# Machine-learning estimates for real and hypothetical materials

Ga28.6Sc6.3Si4.3O60.9 glass / ML-r²SCAN+rVV10 (remark: a learned potential made the glass) / ΔE_form -2.40 eV per atom
amorphous Y68Hf32 oxynitride with 8% N / ML-r²SCAN+rVV10 (remark: a learned potential made the glass) / ΔE_form -3.63 eV per atom
B24.2Sr11.1Hf5.7O58.9 glass / ML-r²SCAN+rVV10 (remark: a learned potential made the glass) / ΔE_form -3.00 eV per atom
Zn20.4Ti14.9Mg7.2O57.4 glass / ML-r²SCAN+rVV10 (remark: a learned potential made the glass) / ΔE_form -2.55 eV per atom
amorphous Al24Bi61S15 / ML-r²SCAN+rVV10 (remark: a learned potential made the glass) / ΔE_form -0.19 eV per atom
Zr28.2Ba12.1O41.8N17.9 glass / ML-r²SCAN+rVV10 (remark: a learned potential made the glass) / ΔE_form -2.91 eV per atom
Al22.4B17.6O60 glass / ML-r²SCAN+rVV10 (remark: a learned potential made the glass) / ΔE_form -2.90 eV per atom
Ba23.7Al21O55.3 glass / ML-r²SCAN+rVV10 (remark: a learned potential made the glass) / ΔE_form -3.18 eV per atom
Ca21.5Si13Al10.3O39.7N15.5 glass / ML-r²SCAN+rVV10 (remark: a learned potential made the glass) / ΔE_form -2.69 eV per atom
amorphous N48Co24B20Si8 / ML-r²SCAN (remark: a learned potential made the glass) / ΔE_form -0.48 eV per atom
Sn13.2Si10.7W6Hf1.6O68.7 glass / ML-r²SCAN+rVV10 (remark: a learned potential made the glass) / ΔE_form -2.29 eV per atom
glassy cobalt-nickel-phosphorus (47 at.% Co, 38 at.% Ni and 15 at.% P) / ML-r²SCAN (remark: a learned potential made the glass) / ΔE_form -0.08 eV per atom
Y23.7Sc9.3Ti5.8O61.2 glass / ML-r²SCAN+rVV10 (remark: a learned potential made the glass) / ΔE_form -3.77 eV per atom
SiN:H glass (85 at.% Si, 10 at.% N and 5 at.% H, 2.251 g/cc) / ML-r²SCAN+rVV10 (remark: a learned potential made the glass) / ΔE_form 0.09 eV per atom
Zr18.9La10.2Hf6O65 glass / ML-r²SCAN+rVV10 (remark: a learned potential made the glass) / ΔE_form -3.73 eV per atom
Al12.1Hf10.3La8.1Zr6.2O63.3 glass / ML-r²SCAN+rVV10 (remark: a learned potential made the glass) / ΔE_form -3.59 eV per atom